According to ML-r²SCAN, SrLa2Rh (P-3m1, No. 164) has a predicted band gap of 0.00 eV.